Predictions of a model fitted to DFT (not first-principles results):

crystal & method & remark & work of separation [J/m²] \\
\hline
BL AcTe$_2$Se & ML-r2SCAN+rVV10 & this method failed a lab check & 0.36 \\
BL Fe$_3$Te$_4$ & ML-r2SCAN+rVV10 & this method failed a lab check & 0.39 \\